Surrogate-model predictions

According to estimated HSE, Re on Hf's site next to Si on Hf's site in monoclinic HfO2 [P21/c] has a binding energy E_b (Re_Hf^{•} + Si_Hf^{×} ⇌ (Re_Hf-Si_Hf)^{•}, > 0 is attractive) of 0.28 eV.